A fitted model's guesses for materials that may not exist:

formula, method, remark, work of interfacial separation per unit area [J/m²]
Re(0001) on MoSi2(101) (molybdenum disilicide structure), ML-r2SCAN+rVV10, this method failed a lab check, 4.5
La(111) on Pd2Si(10−11) (Fe2P structure), ML-r2SCAN+rVV10, this method failed a lab check, 3.0
Pd(111) on Ta2Si(112) (CuAl2 structure), ML-r2SCAN+rVV10, this method failed a lab check, 4.8
Zr(0001) on orthorhombic perovskite-structured LaScO₃(100), ML-r2SCAN+rVV10, this method failed a lab check, 2.1
Mg(0001) on cubic perovskite-structured SrMoO₃(110), ML-r2SCAN+rVV10, this method failed a lab check, 1.5
Ag(111) on CaTiO3(001) (orthorhombic perovskite structure), ML-r2SCAN+rVV10, this method failed a lab check, 0.7
Bi(0001) on fluorite-structured ThO₂(110), ML-r2SCAN+rVV10, this method failed a lab check, 0.4
Fe(110) on delafossite-structured PtCoO₂(11−20), ML-r2SCAN+rVV10, this method failed a lab check, 3.5
Os(0001) on CrB-structured VB(101), ML-r2SCAN+rVV10, this method failed a lab check, 5.2
Ir(111) on Ti-terminated 312 MAX-structured Ti₃AlC₂(0001), ML-r2SCAN+rVV10, this method failed a lab check, 6.3
Fe(110) on SrF2(110) (fluorite structure), ML-r2SCAN+rVV10, this method failed a lab check, 0.6
Ta(110) on VC(110) (rock salt structure), ML-r2SCAN+rVV10, this method failed a lab check, 5.7